According to ML-r2SCAN, PtHfO<sub>4</sub> (P-1) has a mean electron mass of 1.27 m_e.
At the ML-r2SCAN level, Pt3Ca on amorphous HfO2 (remark: a learned potential made the glass) shows a unrelaxed work of separation of 2.40 J/m².
According to ML-r2SCAN+rVV10 with HSE06 band edges, monolayer TiS3 on In(001) (remark: this method failed a lab check) has an electron barrier of 0.19 eV.
According to ML-HSE06, Y<sub>2</sub>BiNiO<sub>8</sub> (P2<sub>1</sub>) has an estimated band gap of 1.78 eV.